# Values estimated by a neural network for real and hypothetical materials (not first-principles results)

Compound  Space group  Case  Method  Remark  Result
Sc2Ru3Si5  Ibam  -  ML-r2SCAN  -  E_f -0.82 eV/atom
ML PdSe2 contacted by Al(111)  -  -  ML-r2SCAN+rVV10 with HSE06 band edges  this method failed a lab check  barrier height ΦBn 0.93 eV
In0.75Al0.1875Ga0.0625As/GaSb interface grown on GaSb(001)  -  -  ML-HSE06 + spin-orbit coupling  this method failed a lab check  valence-band offset (In0.75Al0.1875Ga0.0625As minus GaSb) -0.59 eV
R-31 (CH2ClF)  P21  -  ML-DD-r2SCANH with spin-orbit coupling  -  estimated E_gap 10.47 eV
Zr2Au3Al  Fmmm  -  ML-r2SCAN  -  plasma frequency 4.41 eV
Li3Mg8Al2In4CuS18  P21  Li_i diffusion, ion charge: 1, path: the easiest  ML-HSE06 on a learned potential's paths  -  E_mig 0.47 eV
NdAc7O8Te4  P21/m  -  ML-r2SCANh  -  E_f -3.30 eV/atom
Fd-3m Ge(111) on P-3m1 Tm2O2S(0001)  -  -  ML-r2SCAN+rVV10 with HSE06 band edges  4f levels left out  valence-band offset (Ge minus Tm2O2S) 2.41 eV